Rough figures, taken from calculations and perturbed at random

Q: What does approximate HSE06 give for titanium substituting for aluminum beside lithium replacing an aluminum atom in wurtzite AlN?
A: The binding energy (attraction positive) for Li_Al(-1) + Ti_Al(+1) → Li_Al–Ti_Al(0) is 0.96 eV.

Task: estimate the approximate HSE06 result for Fe migration by the interstitial mechanism in BeO [P63mc] (wurtzite, charge 0, unpaired electrons: 2).
Answer: migration barrier (within the (0 0 1) plane) 0.85 eV

Q: What does approximate HSE06 give for the Al_Ga-Ga_i complex in wurtzite GaN (remark: Al_Ga–Ga_i(+3) has rearranged away from the named sites; the host may rearrange around Al_Ga–Ga_i(+1))?
A: The ε(+3/+1) above the valence band maximum is 2.17 eV.

Q: What does approximate HSE06 give for the nearest-neighbour configuration of C substituting for O and the C-on-O substitution in α-quartz SiO2 (remark: the host may rearrange around C_O–C_O(+2))?
A: The (+2/0) level measured from the valence band maximum is 1.86 eV.